| crystal | symmetry | case | theory | remark | result |
|---|---|---|---|---|---|
| TiC₂ | Fd-3m | - | ML-r²SCAN | - | bare plasma frequency ωpl 4.98 eV |
| MgBe6C2N2 | P-4m2 | (112) surface | ML-PBEsol | - | specific surface energy 1.65 J m-2 |
| FeSi₄As₄ | P1 | interstitial H atom, in the growth that favours it most | ML-r2SCAN with HSE06 band edges | further charges may be stable | defect formation energy with EF halfway between the VBM and CBM 1.24 eV |
| LiMg(CO₃)(OH) | Pmn2₁ | neutral Mg monovacancy, Mg-rich | ML-r²SCAN | - | defect formation enthalpy ΔHf 9.62 eV |
| amorphous SiO₂/HfO₂ stack with an oxide layer whose cations are 75% gadolinium and 25% gallium | - | - | ML-r²SCAN | a learned potential made the glass; this method failed a lab check; the HfO2 is largely crystalline | ΔVth -0.345 V |
| melt-quenched amorphous indium tungsten oxide (W/(In+W) = 0.48) | - | - | ML-r2SCAN+rVV10 | a learned potential made the glass | elastic modulus (E) 62 GPa |
| Na₈TiAs₄ | Fd-3m | Ti monovacancy | ML-HSE06 | further charges may be stable | E(1+/0) - E_VBM 0.80 eV |
| Cs3RbMo2O8 | P-3m1 | (10-11) surface | ML-r²SCAN | - | ionization potential 5.35 eV |
| YScPd₄Rh₂ | C2/m | - | ML-r²SCAN | - | estimated energy band gap 0.00 eV |
| Sb₂Te(0001) covered by Au(110) | - | - | ML-r2SCAN+rVV10 | this method failed a lab check | work of separation W_sep 1.20 J m-2 |
| Na₃Sc₂PuSe₆ | C2/m | - | ML-HSE06 | - | estimated energy band gap 2.24 eV |
| amorphous Ir91Si9 oxide | - | - | ML-r2SCAN+rVV10 | a learned potential made the glass | density (d) 7.81 g/cm³ |
| film of TiCu on 6H-SiC(0001) | - | - | ML-r²SCAN | - | interface energy E_int 1.07 J m-2 |
| Ca₂AsI(10-14) deposited on BaSnO₃(100) | - | - | ML-r2SCAN+rVV10 with HSE06 band edges | - | VBM of Ca₂AsI relative to BaSnO₃ 2.90 eV |
| MgAl₂GeAs₄ | I-42m | - | ML-r²SCAN | - | εs 11.3 |
| ZrNb₆Cu | Pm-3 | (210) surface plane | ML-r²SCAN | - | electron work function 3.91 eV |
| RhGeSe | P2₁ | neutral Se monovacancy, Se-rich | ML-r2SCAN+rVV10 | - | defect formation enthalpy ΔHf 3.28 eV |
| Hf3TiO8 | P-43m | - | ML-r²SCAN | - | high-frequency dielectric constant ε∞ (r2SCAN) 5.19 |
| amorphous SiO₂/HfO₂ gate stack with ThO_x dipole layer | - | - | ML-r²SCAN | a learned potential made the glass; this method failed a lab check; the HfO2 is largely crystalline | ΔVth -0.413 V |
| Cu₂Ge₄O₁₃ | P-1 | (001) surface plane | ML-r²SCAN | - | specific surface energy 0.32 J m-2 |
| Cu₃Au(111)–ZrSi(210) (FeB structure) interface | - | - | ML-r2SCAN+rVV10 | this method failed a lab check | work of separation W_sep 2.77 J m-2 |
| 1L-SnSe₂ contacted by Sn(100) | - | - | ML-r2SCAN+rVV10 with HSE06 band edges | this method failed a lab check | ΦBn 0.06 eV |
| melt-quenched amorphous silicon aluminum yttrium oxynitride (Si₀.₆₅Al₀.₃Y₀.₀₅O₀.₉₉N₀.₅₅₇) | - | - | ML-r2SCAN+rVV10 | a learned potential made the glass | elastic modulus (E) 147 GPa |
| Zn₁₁InTe₈Se₄ | P3m1 | at 300 K | ML-r2SCAN+rVV10 | - | lattice thermal conductivity κ_pure of isotopically pure material 5.1 W/m-K |
| Ta(110)–Sn-terminated Zr₂SnC(0001) (211 MAX structure) interface | - | - | ML-r2SCAN+rVV10 | this method failed a lab check | work of separation W_sep 3.55 J m-2 |
| P42/mnm IrO2(100) on Pnma SrZrO3(010) | - | - | ML-r2SCAN+rVV10 with HSE06 band edges | this method failed a lab check | ΦBn 2.86 eV |
| a-Ni₀.₆B₀.₂₅Co₀.₁₅ | - | - | ML-r²SCAN | a learned potential made the glass | energy of formation ΔEf -0.06 eV/atom |
| interface of In₀.₅Ga₀.₅As₀.₈₁₂₅P₀.₁₈₇₅ with GaPSb (Sb fraction 0.9375), coherently strained to (001)-oriented GaSb | - | - | ML-HSE06+SOC | this method failed a lab check | VBM of In₀.₅Ga₀.₅As₀.₈₁₂₅P₀.₁₈₇₅ relative to GaP₀.₀₆₂₅Sb₀.₉₃₇₅ -0.39 eV |
| Y₂ZrS₅ | Pnma | - | ML-HSE06+D3 | without LO-TO splitting | ω_max(Γ) 376 cm^-1 |
| LiF(100) deposited on CaZrO₃(010) | - | - | ML-r2SCAN+rVV10 with HSE06 band edges | - | VBM of LiF relative to CaZrO₃ -3.15 eV |
| MgFeScSe4 | P4122 | - | ML-r²SCAN | - | estimated energy band gap 0.49 eV |
| Zr2N2Se | P63/mmc | P on Se's site, in the growth that favours it most | ML-r2SCAN with HSE06 band edges | further charges may be stable | defect formation energy with EF halfway between the VBM and CBM 0.56 eV |